Machine-learning estimates, not calculations

crystal & space group & case & method & remark & result \\
\hline
wurtzite AlN & - & complex of substitutional carbon on the aluminum sublattice and carbon in place of one aluminum atom & estimated HSE06 & - & charge-neutral pair binding energy 3.4 eV \\
In0.5Ga0.5As, with In and Ga in alternate (001) planes (the real alloy is mostly random) & - & complex of the V_As defect and the Na_i defect at nearest-neighbour separation & surrogate HSE06 & shallow levels aren't counted & transition level above valence band (+2/0) 0.46 eV \\
4H-SiC & - & As atom occupying a Si site next to interstitial Ni & ML-estimated HSE06 & - & pair binding energy for a Fermi level at mid-gap 0.09 eV \\
2H-MoS2 & P63/mmc & Mo vacancy in the first coordination shell of an interstitial Na atom & estimated HSE06 & - & binding energy when E_F lies at the conduction band's bottom 1.85 eV \\
NiSi2 & - & Al_Si–V_Si pair, fluorite-type & estimated r2SCAN & - & migration energy 1.91 eV \\
β-Si3N4 & - & +1 state of interstitially diffusing Sn & surrogate r2SCAN & - & activation energy for migration 0.14 eV \\
monoclinic ZrO2 & - & F at an interstitial site with Cu at an interstitial site as its nearest neighbour & ML-HSE06 & shallow levels aren't counted & location of ε(+2/+1) above the valence band edge 1.03 eV \\
rhombohedral LaAlO3 & - & La vacancy as a nearest neighbour of the Ni interstitial & ML-predicted HSE06 & - & pair binding energy (v_La(-2) + Ni_i(+3) → v_La–Ni_i(+1)) 4.33 eV \\
hexagonal La2O3 & - & Na replacing a La atom paired with Si substituting for La & ML-predicted HSE06 & shallow levels aren't counted & transition level above valence band (-1/-3) 4.84 eV \\
zinc-blende GaAs & - & nearest-neighbor pair of Mg on the Ga site and substitutional Ga on the As sublattice & ML-HSE06 & shallow levels aren't counted & ε(+1/0) above the valence band maximum 0.13 eV \\
ZnO & P63mc & Co migration by the interstitial mechanism, wurtzite, charge 0 & ML-estimated HSE06 & - & migration barrier 0.53 eV \\
Al2O3 & C2/m & interstitial C diffusion, θ-phase, charge 0 & surrogate r2SCAN & - & migration barrier 1.53 eV \\
HfZrO4 & Pc & C on O's site next to interstitial Fe, an ordered alloy & surrogate HSE06 & shallow levels aren't counted & position of the +1/0 level above the VBM 2.84 eV \\
monoclinic HfO2 & - & Sc on Hf's site next to Si on O's site & estimated HSE06 & - & binding energy associated with Sc_Hf(-1) + Si_O(-2) → Sc_Hf–Si_O(-3) -0.37 eV \\
monoclinic Ga2O3 & - & substitutional Al on the Ga site directly beside interstitial N & ML-estimated HSE06 & shallow levels aren't counted & thermodynamic 0/-1 level above the valence band 2.82 eV \\
Ge-I & - & arsenic on the germanium site next to a Cl_i interstitial & surrogate HSE06 & - & binding energy with pair and constituents neutral 0.62 eV \\
diamond cubic Si & Fd-3m & interstitial Co as a nearest neighbour of the Ni interstitial & surrogate HSE06 & shallow levels aren't counted & +1/0 level, VBM-referenced 1.02 eV \\
cubic Y2O3 & Ia-3 & nearest-neighbor pair of Zr at an Y site and a Sr_Y substitution & surrogate HSE06 & - & charge-conserving binding energy for Sr_Y(-1) + Zr_Y(-1) → Sr_Y–Zr_Y(-2) -0.12 eV \\
zinc-blende ZnS & F-43m & nearest-neighbour pair of N occupying one S site and interstitial Cl & ML-estimated HSE06 & - & binding energy in the neutral charge state 2.3 eV \\
cubic BN & - & substitutional Y on the B sublattice paired with a Be atom at an interstitial site & estimated HSE06 & shallow levels aren't counted & +2/0 charge-state transition energy above the VBM 4.12 eV \\
InGaZnO4 & P2/m & complex of calcium on the zinc site and a Na_In substitution, an ordered alloy & ML-predicted HSE06 & - & binding energy (Fermi level at mid-gap) 0.02 eV \\
hexagonal GeO2 & - & S in place of one O atom next to a Na atom at an interstitial site & surrogate HSE06 & - & binding energy (attraction positive) for S_O(0) + Na_i(0) → S_O–Na_i(0) 0.3 eV \\
orthorhombic Si2N2O & - & complex of O on the N site and S at an O site & ML-predicted HSE06 & shallow levels aren't counted & E(+1/-1) − E_VBM 4.31 eV \\
Ir & Fm-3m & Re hopping via vacancies, fcc, on Ir's site, paired with a vacancy of Ir & ML-predicted r2SCAN & - & migration enthalpy 2.57 eV \\
C & Fd-3m & vacancy-mediated Ag diffusion, diamond-cubic, on C's site, paired with a vacancy of C, charge +1 & ML-predicted r2SCAN & - & long-range migration barrier 8.52 eV \\
bulk 2H-WS2 & - & one Fe atom in place of a host W atom as a nearest neighbour of Nb occupying one W site & ML-predicted HSE06 & - & binding energy of the neutral pair -0.07 eV \\
anatase TiO2 & - & Ta on Ti's site next to interstitial Ni & estimated HSE06 & - & pair binding energy for a Fermi level at mid-gap -0.27 eV \\
alpha-quartz SiO2 & P3221 & aluminum in place of one silicon atom next to interstitial carbon & surrogate HSE06 & shallow levels aren't counted & CBM-referenced depth of ε(0/-1) 3.08 eV \\
bixbyite In2O3 & Ia-3 & V_In-O_i complex & ML-predicted HSE06 & shallow levels aren't counted & +1/0 level relative to the VBM 1.52 eV \\
zinc-blende InP & - & C_In-Cl_P pair & estimated HSE06 & shallow levels aren't counted & +3/+1 thermodynamic level (from VBM) 0.45 eV \\
CaF2 & Fm-3m & complex of Zr in place of one Ca atom and a F atom at an interstitial site & ML-HSE06 & - & pair binding energy at total charge 0 0.8 eV \\
zinc-blende GaP & - & Te_P + V_P complex, q = -2 & ML-HSE06 & - & migration barrier 3.32 eV \\